MoAgNi$_{2}$ (C2/m); ML-r2SCAN meta-GGA; shear modulus 64 GPa